Estimated by a model fitted to DFT

Compound & Space group & System & Theory & Result \\
\hline
3C-SiC & F-43m & F on C's site next to interstitial Li & surrogate hybrid DFT (HSE06) & binding energy of the complex for F$_\text{C}^{3+}$ + Li$_\text{i}^{+}$ -> (F$_\text{C}$–Li$_\text{i}$)$^{4+}$ (positive = bound) -1.26 eV \\
ferroelectric orthorhombic HfO$_2$ & - & complex of magnesium on the hafnium site and sodium on the hafnium site & ML-predicted hybrid DFT (HSE06) & binding energy of the complex for Mg$_\text{Hf}^{0}$ + Na$_\text{Hf}^{-}$ -> (Mg$_\text{Hf}$–Na$_\text{Hf}$)$^{-}$ (positive = bound) 1.43 eV \\
beta-Ga$_2$O$_3$ & - & complex of manganese on the gallium site and zirconium on the gallium site & estimated hybrid DFT (HSE06) & binding energy of the complex for Fermi energy at the conduction band edge (positive = bound) 0.51 eV \\
alpha-Al$_2$O$_3$ & - & complex of gallium on the aluminum site and selenium on the oxygen site & surrogate hybrid DFT (HSE06) & binding energy of the complex for Ga$_\text{Al}^{0}$ + Se$_\text{O}^{3+}$ -> (Ga$_\text{Al}$–Se$_\text{O}$)$^{3+}$ (positive = bound) 0.33 eV \\
quartz (SiO$_2$) & P3$_2$21 & complex of gallium on the silicon site and selenium on the oxygen site & ML-hybrid DFT (HSE06) & binding energy of the complex for Ga$_\text{Si}^{-}$ + Se$_\text{O}^{+}$ -> (Ga$_\text{Si}$–Se$_\text{O}$)$^{0}$ (positive = bound) 2.12 eV \\
h-BN & P6$_3$/mmc & complex of arsenic on the nitrogen site and an interstitial cobalt atom & estimated hybrid DFT (HSE06) & binding energy of the complex for As$_\text{N}^{0}$ + Co$_\text{i}^{2+}$ -> (As$_\text{N}$–Co$_\text{i}$)$^{2+}$ (positive = bound) 0.77 eV \\
InGaZnO$_4$ & P2/m & complex of niobium on the gallium site and zirconium on the indium site, an ordered alloy & ML-hybrid DFT (HSE06) & binding energy of the complex for neutral pair from neutral constituents (positive = bound) -0.35 eV \\
hexagonal La2O3 & P-3m1 & Ge on La's site next to Ti on La's site & surrogate hybrid DFT (HSE06) & binding energy of the complex for Ge$_\text{La}^{-}$ + Ti$_\text{La}^{+}$ -> (Ge$_\text{La}$–Ti$_\text{La}$)$^{0}$ (positive = bound) 0.47 eV \\
hexagonal GeO$_2$ & - & complex of carbon on the germanium site and an interstitial fluorine atom & ML-estimated hybrid DFT (HSE06) & binding energy of the complex for C$_\text{Ge}^{0}$ + F$_\text{i}^{0}$ -> (C$_\text{Ge}$–F$_\text{i}$)$^{0}$ (positive = bound) 0.99 eV \\
AlN & - & complex of tantalum on the aluminum site and an interstitial sodium atom & ML-estimated hybrid DFT (HSE06) & binding energy of the complex for Ta$_\text{Al}^{2-}$ + Na$_\text{i}^{+}$ -> (Ta$_\text{Al}$–Na$_\text{i}$)$^{-}$ (positive = bound) 1.97 eV \\
Si & - & complex of carbon at a substitutional site and an interstitial manganese atom & estimated hybrid DFT (HSE06) & binding energy of the complex for C$_\text{Si}^{0}$ + Mn$_\text{i}^{+}$ -> (C$_\text{Si}$–Mn$_\text{i}$)$^{+}$ (positive = bound) 0.07 eV \\
ZnO & - & complex of silver on the zinc site and an interstitial copper atom & ML-estimated hybrid DFT (HSE06) & binding energy of the complex for Ag$_\text{Zn}^{0}$ + Cu$_\text{i}^{+}$ -> (Ag$_\text{Zn}$–Cu$_\text{i}$)$^{+}$ (positive = bound) 1.21 eV \\